## CdZnSi2Sb4 in I-4, No. 82
ML-r2SCAN meta-GGA results
me*: 0.15 m_0

## Zn2Si2SbAs3 in C2, No. 5, Fe substitutional on Zn
ML-HSE06 hybrid DFT results
remark: further charges may be stable
acceptor ionization energy (0/1-): 1.1 eV

## Pa-3 ZnSe2(100) on P41212 SiO2(001)
ML-r²SCAN+rVV10 with HSE06 band edges results
valence-band edge of the film above that of the substrate: 3.6 eV

## LiMo2N3 in C2/m, (20-3) surface
ML-r2SCAN meta-GGA results
workfunction: 3.9 eV

## tin aluminum silicide Sn2AlSi3 in Pn-3m, No. 224, (111) facet
an ML model of the study of adsorption in HSE06+D4 (starting from r²SCAN's structures) results
hydrogen adsorption energy E_ads at the HSE06-D4 level: -0.6 eV

## Sr4Pd3Bi8 in P-4m2
ML-r2SCAN meta-GGA results
room-temperature resistivity: 60 μΩ-cm

## intermetallic AuMoTc2 in Fm-3m, No. 225, (110) facet
ML-r²SCAN+rVV10 results
workfunction: 4.8 eV

## Sr2ZnO3 in Pnnn
ML-r2SCAN meta-GGA results
isotopically pure average lattice thermal conductivity at 300 K (r2SCAN, BTE): 4 W/m-K

## monolayer GaSe on PtTe
ML-r²SCAN+rVV10 results
work of adhesion W_adh for rigid separation: 0.3 J/m^2

## ZnTeF6 in P-1, No. 2
ML-HSE06 hybrid DFT results
estimated band gap Eg: 4.9 eV

## PbCrPa2O8 in C2/c, at 300 K
ML-r2SCAN meta-GGA results
lattice thermal conductivity κ_pure of isotopically pure material: 2.6 W/m-K

## HfS2 (hafnium disulfide) in P6_3/mmc, No. 194, S diffusion via vacancies, ion charge: -2, path: the easiest
ML-r²SCAN+rVV10 on a learned potential's paths results
activation energy for migration: 1.6 eV

## zirconium indium boride Zr3InB in Pm-3m, No. 221
ML-r2SCAN meta-GGA results
remark: without LO-TO splitting
highest optical phonon frequency at Γ: 527 cm-1

## nickel iron bromide NiFeBr5 in P2_1/c, No. 14, (10-4) facet
ML-r²SCAN+U results
surface energy σ: 0.1 J/m^2

## rubidium osmium oxide Rb4OsO6 in R-3c, No. 167
ML-r2SCAN meta-GGA results
me*: 4 m_0

## intermetallic CaNi2Ti in P6_3/mmc, No. 194, Ni–Ti antisite pair, charge: 0
ML-r2SCAN meta-GGA results
energy required to interchange two atoms on nearby lattice sites: 1.7 eV

## (H3O)I·5H2O in Pbcm, No. 57
ML-r²SCAN+rVV10 results
estimated band gap Eg: 4.7 eV

## amorphous Si68H20N12 at 2.686 g/cm³
ML-r²SCAN+rVV10 results
remark: a learned potential made the glass
E: 144 GPa

## intermetallic Nb6VIn in Pm-3, No. 200
ML-r2SCAN meta-GGA results
formation energy per atom: 0.0 eV/atom

## In0.25Ga0.75As/InP interface, coherently strained to (001)-oriented GaSb
ML-HSE06 + SOC results
remark: this method failed a lab check
conduction-band edge of the second layer above that of the first layer: 0.4 eV

## AgIn/amorphous Al2O3 gate stack, with 4.5 interfacial O atoms per nm²
ML-r2SCAN meta-GGA results
remark: a learned potential made the glass; this method failed a lab check
effective metal work function: 5.1 eV

## stack with a mixed oxide of beryllium (75%) and europium (25%) between amorphous SiO2 and amorphous HfO2
ML-r2SCAN meta-GGA results
remark: a learned potential made the glass; this method failed a lab check; the HfO2 is largely crystalline
ΔVt: -0.06 V

## magnesium hafnium barium boron oxide glass (Hf/(Mg+Hf+Ba+B) = 0.36, Ba/(Mg+Hf+Ba+B) = 0.21, B/(Mg+Hf+Ba+B) = 0.04)
ML-r²SCAN with HSE06's shift results
remark: a learned potential made the glass; this method failed a lab check
estimated E_Tauc: 5.3 eV

## rubidium manganese tin fluoride Rb4MnSn2F14 in R-3c, No. 167
ML-r2SCAN meta-GGA results
me*: 0.7 m_0